Surrogate-model predictions

{"compound": "α-Al2O3", "system": "complex of Lu at an Al site and interstitial Cu", "method": "ML-predicted HSE06", "remark": "shallow levels aren't counted", "(+1/-1) level measured from the valence band maximum [eV]": 6.93}